crystal & symmetry & method & surface energy [J/m2] \\
\hline
AgNaBr$_2$ (103) & #122 & ML-r2SCAN+rVV10 & 0.3 \\